Estimates for ideal, clean interfaces

Compound, Method, Remark, Work of separation [J/m2]
I4/mcm Nb5Ge3 (110)/Pnnm RuP2 (010) interface, ML-r2SCAN+rVV10, this method failed a lab check: work of separation, 3.48
Pca21 ZrO2 (110)/P4/mbm RbAlF4 (001) interface, ML-r2SCAN+rVV10, -, 0.4
Pm-3m SrHg (110)/P4/nmm AgLaOS (001) interface, ML-r2SCAN+rVV10, this method failed a lab check: work of separation, 1.84
P63/mmc WS2 (0001)/Pm-3m CsPbCl3 (110) interface, ML-r2SCAN+rVV10, -, 0.21
I41/a SrAu2O4 (110)/Fm-3m K2S (111) interface, ML-r2SCAN+rVV10, -, 1.28
I4/mmm Pt2Si (101)/Fm-3m Pt (111) interface, ML-r2SCAN+rVV10, -, 3.15
Cmcm TiSi2(010) on P6222 TaGe2(0001), ML-r2SCAN+rVV10, -, 3.48
P-6m2 ZrTe(10-11) on P63/mmc Co(10-10), ML-r2SCAN+rVV10, -, 3.11
Pm-3m BaMoO3 (100)/Fm-3m Fe3Si (100) interface, ML-r2SCAN+rVV10, -, 4.61
P-3m1 PtSe2(0001) on P63/mmc Ti2GaC(0001), ML-r2SCAN+rVV10, -, 2.84
Fm-3m Au (111)/Fd-3m ZrW2 (110) interface, ML-r2SCAN+rVV10, -, 4.23
R-3m NaYS2 (10-14)/Fdd2 Au2O3 (110) interface, ML-r2SCAN+rVV10, -, 2.52